# Neural-network predictions for known or invented materials (not first-principles results)

Calculations on RbY<sub>4</sub>Se<sub>4</sub> [#87] with ML-r2SCAN yield a DOS at the Fermi level of 0.51 per eV per atom.
With ML-r2SCAN, we obtain for Y5RuPd4 [P4/mmm] a DOS at the Fermi level of 0.49 per eV per atom.
Calculations on ZrZnTe4 [I4/mmm] with ML-r2SCAN yield a DOS at the Fermi level of 0.35 per eV per atom.
Calculations on La4MgGa [Pm] with ML-r2SCAN yield a DOS at the Fermi level of 0.9 per eV per atom.